In0.6875Al0.3125P/Al0.125Ga0.875P on AlSb(001) | ML-HSE06+SOC (remark: this method failed a lab check) | hole barrier from the first layer into the second: -0.37 eV
largely disordered AuTi electrode on HfSiO₄, with 4.5 O/nm² at the interface | ML-r2SCAN (remark: a learned potential made the glass; this method failed a lab check) | effective work function: 4.45 eV